# Surrogate-model predictions for real and hypothetical materials

[ML-r2SCAN+rVV10] amorphous Ta28.08Ti0.57O71.35 (remark: a learned potential made the glass): formation energy = -3.03 eV/atom
[ML-r2SCAN+rVV10] amorphous Hf48Sn23Mo20Ga9 oxide (remark: a learned potential made the glass): formation energy = -2.82 eV/atom
[ML-r2SCAN+rVV10] amorphous Si23.6P6.2Li4.9O65.3 (remark: a learned potential made the glass): formation energy = -2.80 eV/atom
[ML-r2SCAN+rVV10] amorphous La19.1Sr12.3Al11O57.5 (remark: a learned potential made the glass): formation energy = -3.42 eV/atom
[ML-r2SCAN] amorphous iron-copper-molybdenum-carbon (56 at.% Fe, 19 at.% Cu, 18 at.% Mo and 7 at.% C) (remark: a learned potential made the glass): formation energy = 0.26 eV/atom
[ML-r2SCAN+rVV10] amorphous Ti88Mg8B4 oxynitride with 6% N (remark: a learned potential made the glass): formation energy = -3.14 eV/atom
[ML-r2SCAN+rVV10] amorphous Hf35Si4.3O24.9N35.8 (remark: a learned potential made the glass): formation energy = -2.44 eV/atom
[ML-r2SCAN+rVV10] amorphous titanium-antimony-selenium-sulfur (30 at.% Ti, 9 at.% Sb, 22 at.% Se and 39 at.% S) (remark: a learned potential made the glass): formation energy = -0.99 eV/atom
[ML-r2SCAN+rVV10] amorphous Sn15.7In9.4Si9.8O65.1 (remark: a learned potential made the glass): formation energy = -2.08 eV/atom
[ML-r2SCAN+rVV10] amorphous Hf15.6La11.2Al7.6Ta1.8O63.8 (remark: a learned potential made the glass): formation energy = -3.63 eV/atom
[ML-r2SCAN+rVV10] amorphous Hf14.1La11.5Al11.5O62.8 (remark: a learned potential made the glass): formation energy = -3.62 eV/atom
[ML-r2SCAN+rVV10] amorphous Zr51B29Mn20 oxynitride with 14% N (remark: a learned potential made the glass): formation energy = -2.84 eV/atom
[ML-r2SCAN+rVV10] amorphous As9Ge7Te59S25 (remark: a learned potential made the glass): formation energy = 0.03 eV/atom
[ML-r2SCAN+rVV10] amorphous titanium-iron-silicon-hydrogen (23 at.% Ti, 21 at.% Fe, 10 at.% Si and 46 at.% H, 2.225 g/cm3) (remark: a learned potential made the glass): formation energy = -0.09 eV/atom
[ML-r2SCAN+rVV10] amorphous germanium-tellurium-selenium (28 at.% Ge, 21 at.% Te and 51 at.% Se) (remark: a learned potential made the glass): formation energy = -0.12 eV/atom
[ML-r2SCAN+rVV10] amorphous La36.8B4.6Bi2.3Mg2.3O26.5N27.6 (remark: a learned potential made the glass): formation energy = -2.35 eV/atom